These calculated values have been blurred a little, so none is exact.

The (-/2-) level relative to the valence band maximum obtained with approximate PBE0 for the (Hf_Al–Vac_La) defect complex in rhombohedral lanthanum aluminum oxide (R-3c) is about 1.03 eV.
The value we adopt for the approximate DFT-r2SCAN (0/-) level relative to the valence band maximum of the (As_Si–Vac_O) defect complex in quartz (silicon dioxide) (P3221) is 4.60 eV.
Applied to the (S_O–Sn_Hf) defect complex in monoclinic hafnium dioxide (P21/c) (remark: S_O–Sn_Hf(+8) has rearranged away from the named sites; the host may rearrange around S_O–Sn_Hf(+8); S_O–Sn_Hf(+8) may not be converged; the host may rearrange around S_O–Sn_Hf(+6); S_O–Sn_Hf(+6) may not be converged; a level of S_O–Sn_Hf may be missing), approximate DFT-r2SCAN gives the (8+/6+) level relative to the valence band maximum as -0.4 eV.
Approximate DFT-r2SCAN | the (F_O–Sn_Si) defect complex in alpha-quartz silicon dioxide (P3221) (remark: the host may rearrange around F_O–Sn_Si(-1)) | (0/-) level relative to the valence band maximum | 3.88 eV
With approximate PBE0, the (+/0) level relative to the valence band maximum for the (W_Hf–Zr_Hf) defect complex in monoclinic hafnium dioxide (P21/c) is 4.35 eV.
When the (Al_Hf–Vac_O) defect complex in hafnium dioxide (Pca21) is treated with approximate DFT-r2SCAN, the (2+/+) level relative to the valence band maximum is about -0.5 eV.
Approximate DFT-r2SCAN (3+/2+) level relative to the valence band maximum for the (Al_Hf–N_O) defect complex in monoclinic hafnium dioxide (P21/c): 0.6 eV.
Question: For Ge on Zr's site next to Ti on Zr's site in monoclinic ZrO2 (P21/c), what is the (+/0) level relative to the valence band maximum in approximate DFT-HSE06? Answer: 0.0 eV.
[approximate DFT-r2SCAN] The (0/-) level relative to the valence band maximum for the (F_O–F_O) defect complex in cubic scandium(III) oxide (Ia-3) is 4.44 eV.
For Ti on Hf's site next to a vacancy of O in HfSiO4 (I41/amd), the (2+/+) level relative to the valence band maximum expected from approximate PBE0 is 3.1 eV.
As for the (Vac_Al–Vac_As) defect complex in aluminum arsenide, the (2+/+) level relative to the valence band maximum with approximate DFT-HSE06 comes out at about 0.1 eV.
Based on approximate PBE0, the (2+/0) level relative to the valence band maximum for Hf on Y's site next to Si on Y's site in cubic Y2O3 (Ia-3) is estimated at about 4.6 eV.
For the (2+/0) level relative to the valence band maximum for P on Si's site next to a vacancy of N in beta-Si3N4 (P63/m) (remark: P_Si–v_N can rearrange into a lower defect), the approximate PBE0 value is 1.94 eV.
Applied to the (Hf_Si–Vac_Si) defect complex in low quartz (silicon dioxide) (remark: a lower state of Hf_Si–v_Si(+1) may be missing; Hf_Si–v_Si can rearrange into a lower defect), approximate DFT-HSE06 gives the (+/0) level relative to the valence band maximum as 0.68 eV.
This section concerns N on O's site next to Ti on Mg's site in MgO (Fm-3m), whose (2+/+) level relative to the valence band maximum in approximate DFT-HSE06 is 1.07 eV.
